Source of all values: a machine-learned model estimating the named method's output, not calculations or measurements. Some random noise has been added.

The table lists the ML-HSE06 binding energy (separated minus paired, all defects neutral) for interstitial Cl directly beside the Se-on-Te substitution in CdTe (F-43m) as 0.5 eV.
For interstitial F and the Ag_Sn substitutional defect side by side in litharge-type SnO, the ML-HSE06 pair binding energy (neutral charge states, negative if unbound) is 1.1 eV.
If ML-HSE06 is used for a vacancy on the Te sublattice immediately neighbouring the C_Zn substitutional defect in ZnTe, the resulting defect binding energy (pair and separate parts all uncharged, positive means bound) is 1.19 eV.
Method: ML-HSE06; property: neutral complex binding energy; structure: the nearest-neighbour configuration of Ca occupying one Sc site and the Mn interstitial in Sc2O3 (Ia-3); value: about 4.4 eV.
The association energy (energy released on pairing, with all species neutral) that ML-HSE06 assigns to an extra Li atom between lattice sites as a nearest neighbour of the Si_Mo substitutional defect in MoS2 (P63/mmc) is 1.1 eV.
